formula, space group, system, theory, result
Mg2BeO3, Pnma, "neutral O vacancy, O-rich", ML-DFT (r2SCAN), defect formation energy 7.2 eV
NiBeCr, Aea2, -, "ML-r²SCAN, quasi-harmonic to first order", r²SCAN orientation-averaged coefficient of linear thermal expansion at 300 K 11 10⁻⁶/K
MgSrH4, I4_1/amd, -, ML-DFT (r2SCAN), effective mass of electrons 0.6 mₑ
Cs3Rb3CdCoH11, P-1, (301) surface, ML-r²SCAN+rVV10, ionization potential 2.9 eV